Estimated by a model fitted to DFT

## BN (F-43m), In on B's site next to interstitial Cr
ML-HSE06 hybrid DFT results
remark: shallow levels aren't counted
trap depth E_c − E_t (0/-1): 0.7 eV

## tetragonal rutile tin(IV) oxide, Ca incorporated on the Sn sublattice next to Cd incorporated on the Sn sublattice
estimated HSE06 hybrid DFT results
remark: shallow levels aren't counted
trap depth E_c − E_t (-2/-3): 0.85 eV

## gallium mononitride, Hf incorporated on the Ga sublattice next to Sr incorporated on the Ga sublattice
estimated HSE06 hybrid DFT results
remark: shallow levels aren't counted
trap depth E_c − E_t (+1/0): 2.88 eV

## hafnon (hafnium(IV) silicate), Ba incorporated on the Hf sublattice next to Sb incorporated on the Hf sublattice
ML-HSE06 hybrid DFT results
remark: shallow levels aren't counted
trap depth E_c − E_t (+1/0): 6.04 eV

## cubic yttrium sesquioxide (Ia-3, #206), Cl incorporated on the O sublattice next to W incorporated on the Y sublattice
surrogate HSE06 hybrid DFT results
remark: shallow levels aren't counted
trap depth E_c − E_t (0/-1): 0.85 eV

## cadmium(II) telluride, Nb incorporated on the Cd sublattice next to a Ni interstitial defect
ML-HSE06 hybrid DFT results
remark: shallow levels aren't counted
trap depth E_c − E_t (+3/+2): 1.44 eV

## magnesium monoxide, La incorporated on the Mg sublattice next to a Mn interstitial defect
ML-estimated HSE06 hybrid DFT results
remark: shallow levels aren't counted
trap depth E_c − E_t (+1/0): 0.99 eV

## aluminium nitride, Ga incorporated on the Al sublattice next to a K interstitial defect
surrogate HSE06 hybrid DFT results
remark: shallow levels aren't counted
trap depth E_c − E_t (+1/-1): 0.4 eV